Surrogate-model predictions for possibly hypothetical materials (not calculations):

ML-r2SCAN+rVV10 with HSE06 band edges run on film of fcc Au(111) on cubic KMgF3(100) (remark: this method failed a lab check) finished: n-type Schottky barrier = 5.08 eV
ML-HSE06+SOC run on junction between In0.125Al0.6875Ga0.1875N and Al0.5Ga0.5N, pseudomorphic on GaN(0001) (remark: this method failed a lab check) finished: barrier height for holes going from the first layer to the second layer = -0.02 eV
ML-r2SCAN+rVV10 run on Be4P2Te in Pmm2 finished: estimated band gap Eg = 0.67 eV
ML-r²SCAN run on RbCaVO4 in P21/m, (10-2) surface finished: IP = 5.33 eV
ML-r2SCAN+U+rVV10 run on F14 Mo2 Sr1 in R-3 finished: shear modulus = 9.1 GPa
ML-r²SCAN run on SSi11O25 in P2 finished: heat of formation = -2.79 eV atom⁻¹
ML-r²SCAN run on Al4 Co1 Si2 in Cmmm, (150)-oriented surface finished: specific surface energy = 1.14 J m⁻²
ML-r²SCAN run on a-Si0.69Nb0.28Al0.03O1.11N0.68 (remark: a learned potential made the glass) finished: static dielectric constant ε0 = 9.6
ML-r2SCAN+rVV10 run on TiN(110)/α-In2Se3 monolayer (tetrahedral In down) contact finished: unrelaxed work of adhesion = 2.77 J m⁻²
ML-r²SCAN run on C8H12N6O3 in P-1, (001)-oriented surface finished: specific surface energy = 0.11 J m⁻²
ML-r2SCAN+rVV10 with HSE06 band edges run on Pm-3m LaPd3(100) on P63/mmc MoTe2(0001) (remark: this method failed a lab check) finished: n-type Schottky barrier = 0.50 eV
ML-HSE06+SOC run on junction between In0.25Al0.5625Ga0.1875As and Al0.6875Ga0.3125As0.75P0.25, pseudomorphic on GaAs(001) (remark: this method failed a lab check) finished: barrier height for electrons going from the first layer to the second layer = -0.12 eV
ML-r2SCAN+rVV10 run on amorphous Fe73Si22Ta5 oxynitride with 50% N (remark: a learned potential made the glass) finished: density = 5.03 g cm⁻³
ML-r2SCAN+rVV10 run on amorphous La71Si26P3 oxide (remark: a learned potential made the glass) finished: ΔE_form = -3.56 eV atom⁻¹
ML-r2SCAN and r2SCAN+rVV10 run on As1 Te3 Tl3 in R3m finished: total (electronic + ionic) dielectric constant = 34.2
ML-r2SCAN with HSE06 band edges run on LaGa2 in contact with O-terminated diamond(110) (remark: this method failed a lab check) finished: n-type Schottky barrier = 3.72 eV